Estimates, from a fitted model

# ML-estimated band gap [eV]; ML-estimated shear modulus [GPa]; ML-estimated formation enthalpy [eV per atom]
Ca2PZnAs: 1.58, 37.7, -1.08
O6RbSb: 3.47, 15.6, -0.93
Ag2BiP2S7: 1.78, 15.2, -0.33
SbBiPbO4: 2.67, 20.3, -1.32
BaMgAs2O7: 5.05, 36.8, -2.29
LiNdO2 (I41/amd, tetragonal): 5.15, 51, -3.10
ZrSc2MnSeO8: 3.34, 49.5, -2.85
NSbSeSr (Cmcm, orthorhombic): 1.36, 24.0, -0.93
CdO6: 2.37, 12.9, -0.21
RbNd2CuSe4: 1.59, 23.7, -1.71
Fe2Ni4O9Br2: 2.12, 40.7, -1.14
CaTeCS5: 2.57, 11.6, -0.57
K2HgTe2: 1.90, 7.8, -0.82
Ba2PI3: 2.54, 10.9, -1.68
Ba2Co0.9Zn0.1O6H6: 3.21, 20.3, -1.68
Cs3La2Cl9: 6.91, 8.8, -2.59
CsB3Ni2O7: 3.69, 33.4, -2.18
Cu2BrN: 1.91, 16.8, 0.12
Al0.99Ga0.01As (F-43m, cubic): 2.22, 42.6, -0.59
CsZnN: 1.41, 20.7, -0.17
Li0.2Ag0.8I: 2.93, 5.4, -0.52
SnS1.72Se0.28: 1.93, 21.7, -0.52
K0.8Cs0.2Cl: 8.14, 8.8, -2.27
Br0.96Cl0.04Cu: 3.00, 10.8, -0.54
Ag3SBr0.73I0.27: 1.05, 10.7, -0.23
Co3W2As2O14: 2.67, 49.4, -1.69
Ba6Sb2H18BrN: 2.47, 14.4, -0.67
Cs0.2Rb0.8SbBrF3: 4.21, 8.8, -2.26
Cs2SnBr4.97Cl1.03: 3.23, 5.8, -1.55
NaZrTe2O7: 4.05, 32.3, -2.02
La3InGe0.495Sn0.005S7: 2.56, 27.3, -1.85
PtSiS: 1.49, 88, -0.80